Estimated by a model fitted to DFT

[ML-r²SCAN+rVV10] rhombohedral Ni3S2 (21-31)/tetragonal Bi2O2Te (103) interface (remark: this method failed a lab check: work of separation): work of interfacial separation = 0.59 J/m2
[ML-r²SCAN+rVV10] Pbcn BiVO4(010) on P42/nmc ZrO2(100): work of interfacial separation = 1.19 J/m2
[ML-r²SCAN+rVV10] orthorhombic Sr2Nb2O7 (010)/tetragonal InGaAs2 (100) [zincblende (110)] interface: work of interfacial separation = 0.8 J/m2
[ML-r²SCAN+rVV10] rhombohedral ZnSnO3 (11-20)/tetragonal Si3Ge (112) [diamond structure (110)] interface: work of interfacial separation = 2.95 J/m2
[ML-r²SCAN+rVV10] cubic V3Si (110)/hexagonal Ta2AlC (0001) interface: work of interfacial separation = 4.9 J/m2
[ML-r²SCAN+rVV10] interface between Nb (110) and monoclinic tungsten trioxide-structured WO3 (001) (remark: this method failed a lab check: a work of adhesion's change between two substrates): work of separation (WoS) = 2.69 J/m2
[ML-r²SCAN+rVV10] hexagonal TiB2 (10-11)/hexagonal Ru2B3 (10-11) interface: work of interfacial separation = 5.06 J/m2
[ML-r²SCAN+rVV10] interface between W (110) and B-terminated aluminium diboride-structured YB2 (0001) (remark: this method has passed no lab check, and failed one on pairs that react): work of separation (WoS) = 6.55 J/m2
[ML-r²SCAN+rVV10] orthorhombic ScGe2 (010)/cubic LiZn (111) interface: work of interfacial separation = 1.49 J/m2
[ML-r²SCAN+rVV10] AlB2-type ThNi2 (0001)/orthorhombic Mo2C (010) interface: work of interfacial separation = 4.73 J/m2
[ML-r²SCAN+rVV10] orthorhombic BaCu2S2 (101)/A-Nd2O3 (0001) interface: work of interfacial separation = 0.98 J/m2
[ML-r²SCAN+rVV10] tetragonal Hf3Si2 (100)/ferroelectric orthorhombic HfO2 (100) interface (remark: this method failed a lab check: work of separation): work of interfacial separation = 2.17 J/m2
[ML-r²SCAN+rVV10] interface between Li (110) and rock salt-structured NbN (110) (remark: this method has passed no lab check, and failed one on pairs that react): work of separation (WoS) = 2.51 J/m2
[ML-r²SCAN+rVV10] interface between Os (0001) and TiAl-terminated antiperovskite-structured Ti3AlC (001) (remark: this method has passed no lab check, and failed one on pairs that react): work of separation (WoS) = 4.48 J/m2
[ML-r²SCAN+rVV10] tetragonal BaO2 (001)/rhombohedral BiI3 (0001) interface: work of interfacial separation = 0.3 J/m2
[ML-r²SCAN+rVV10] cubic Ca3SnO (100)/NaCl-type TbN (100) interface: work of interfacial separation = 1.01 J/m2
[ML-r²SCAN+rVV10] hexagonal Hf5Si3 (10-10)/monoclinic Ni3Sn4 (100) interface: work of interfacial separation = 3.96 J/m2
[ML-r²SCAN+rVV10] R3m KBrO3(11-20) on R-3m Sb2Te3(0001): work of interfacial separation = 0.25 J/m2
[ML-r²SCAN+rVV10] tetragonal Mo3B2 (201)/bcc Cs (110) interface: work of interfacial separation = 1.01 J/m2
[ML-r²SCAN+rVV10] cubic NiAl (110)/rhombohedral B6P (0001) interface (remark: this method failed a lab check: work of separation): work of interfacial separation = 3.25 J/m2
[ML-r²SCAN+rVV10] P63/mmc Dy(0001) on P42/mnm MgF2(100) (remark: this method failed a lab check: work of separation): work of interfacial separation = 0.96 J/m2
[ML-r²SCAN+rVV10] orthorhombic Ru2Si (001)/rhombohedral Ba2NF (10-14) interface (remark: this method failed a lab check: work of separation): work of interfacial separation = 2.2 J/m2
[ML-r²SCAN+rVV10] trigonal Ag2F (10-10)/matlockite-type NdOCl (001) interface (remark: this method failed a lab check: work of separation): work of interfacial separation = 0.8 J/m2
[ML-r²SCAN+rVV10] body-centered cubic Li (100)/TaN (10-11) (P-62m) interface: work of interfacial separation = 2.18 J/m2